Calculated results with some random noise added

ferroelectric orthorhombic HfO2, nearest-neighbor pair of N at an O site and substitutional F on the O sublattice by approximate HSE06 (remark: F_O–N_O(+5) may not be converged) → binding energy (positive if they attract) (F_O(+1) + N_O(+4) → F_O–N_O(+5)) -0.4 eV
4H-SiC (space group P63mc), extra, interstitial H atom beside a Cl_C substitution by approximate HSE06 → binding energy (positive if they attract) (between neutral defects) 3.07 eV